At the ML-r2SCAN meta-GGA level, Pd₅ZnIn₂ (space group #55) shows a fraction of daylight transmitted by a 10-nm-thick film of 28.2 %.

According to ML-r2SCAN+rVV10, Co₂Ag₂SnTe₂ (space group #62) has a fraction of daylight transmitted by a 10-nm-thick film of 26.0 %.

According to ML-r2SCAN meta-GGA, CrMnRuSi (space group Pm) has a fraction of daylight transmitted by a 10-nm-thick film of 17.9 %.

According to ML-r2SCAN meta-GGA, Mg₅TiRh₆ (space group #65) has a fraction of daylight transmitted by a 10-nm-thick film of 25.0 %.

According to ML-r2SCAN meta-GGA, YCo₂N₄ (space group #216) has a fraction of daylight transmitted by a 10-nm-thick film of 31.4 %.

According to ML-r2SCAN meta-GGA, Ta₅Nb₅In₃Ag₃ (space group #140) has a fraction of daylight transmitted by a 10-nm-thick film of 19.4 %.

According to ML-r2SCAN+rVV10, Cu₂SnTaTe₅ (space group #15) has a fraction of daylight transmitted by a 10-nm-thick film of 35.1 %.

According to ML-r2SCAN meta-GGA, MgPdPt2 (space group P4/mmm) has a fraction of daylight transmitted by a 10-nm-thick film of 22.5 %.

At the ML-r2SCAN meta-GGA level, Hf₃NbO (space group #221) shows a fraction of daylight transmitted by a 10-nm-thick film of 22.2 %.

According to ML-r2SCAN meta-GGA, Sc₂AlC (space group #166) has a fraction of daylight transmitted by a 10-nm-thick film of 32.5 %.

According to ML-r2SCAN+rVV10, Rb₃Mn₂S₄ (space group #15) has a fraction of daylight transmitted by a 10-nm-thick film of 96 %.

At the ML-r2SCAN meta-GGA level, Zn₅Ni₄Si₆ (space group #71) shows a fraction of daylight transmitted by a 10-nm-thick film of 23.9 %.

At the ML-r2SCAN meta-GGA level, Ti4GeC2Bi (space group P-6m2) shows a fraction of daylight transmitted by a 10-nm-thick film of 27.9 %.

At the ML-r2SCAN meta-GGA level, Yb3Au11 (space group Immm) shows a fraction of daylight transmitted by a 10-nm-thick film of 34.6 %.

At the ML-r2SCAN meta-GGA level, Ba₃SrLa (space group #63) shows a fraction of daylight transmitted by a 10-nm-thick film of 44.0 %.

According to ML-r2SCAN meta-GGA, TiCu₂Sn₄ (space group #12) has a fraction of daylight transmitted by a 10-nm-thick film of 15.8 %.

At the ML-r2SCAN+rVV10 level, K₂SrV₃InN₃ (space group #123) shows a fraction of daylight transmitted by a 10-nm-thick film of 45.3 %.

According to ML-r2SCAN meta-GGA, NbPdPt4 (space group Cmmm) has a fraction of daylight transmitted by a 10-nm-thick film of 11.6 %.

At the ML-r2SCAN meta-GGA level, Ca₂Ni₃Zn (space group #8) shows a fraction of daylight transmitted by a 10-nm-thick film of 28.5 %.

According to ML-r2SCAN meta-GGA, LaPt2Mg5 (space group Pnna) has a fraction of daylight transmitted by a 10-nm-thick film of 31.7 %.

According to ML-r2SCAN meta-GGA, Cs₃Y₇ (space group #26) has a fraction of daylight transmitted by a 10-nm-thick film of 36.0 %.

At the ML-r2SCAN meta-GGA level, SrYRu₂Si₄ (space group #6) shows a fraction of daylight transmitted by a 10-nm-thick film of 32.8 %.

According to ML-r2SCAN meta-GGA, SbGa₄ (space group #139) has a fraction of daylight transmitted by a 10-nm-thick film of 9.6 %.

According to ML-r2SCAN meta-GGA, GeAs₃ (space group #166) has a fraction of daylight transmitted by a 10-nm-thick film of 26.5 %.

According to ML-r2SCAN meta-GGA, BaRh₂NiSi (space group #107) has a fraction of daylight transmitted by a 10-nm-thick film of 27.8 %.

At the ML-r2SCAN meta-GGA level, Sc5Ge4Ir (space group F-43m) shows a fraction of daylight transmitted by a 10-nm-thick film of 26.0 %.

At the ML-r2SCAN meta-GGA level, Pt₃Zn₅ (space group #65) shows a fraction of daylight transmitted by a 10-nm-thick film of 34.2 %.

At the ML-r2SCAN meta-GGA level, Zn6In2Ag12Sn3W (space group P-3m1) shows a fraction of daylight transmitted by a 10-nm-thick film of 19.4 %.

According to ML-r2SCAN meta-GGA, Sc₃Rh₉Sn₃P₂ (space group #140) has a fraction of daylight transmitted by a 10-nm-thick film of 24.2 %.

According to ML-r2SCAN meta-GGA, LaIn₂O₆ (space group #12) has a fraction of daylight transmitted by a 10-nm-thick film of 91 %.

According to ML-r2SCAN meta-GGA, NbCoZn (space group F-43m) has a fraction of daylight transmitted by a 10-nm-thick film of 13.2 %.

According to ML-r2SCAN meta-GGA, LaNi₄Sn (space group #65) has a fraction of daylight transmitted by a 10-nm-thick film of 29.9 %.